Estimated by a model fitted to DFT

Q: What does ML-r²SCAN+rVV10 give for I4/mmm K2UO4(001) on P-62m SrAs(10-10)?
A: The separation work is 0.45 J/m².

Q: What does ML-r²SCAN+rVV10 give for CoSi₂(110) covered by HfSi(001)?
A: The separation work is 2.84 J/m².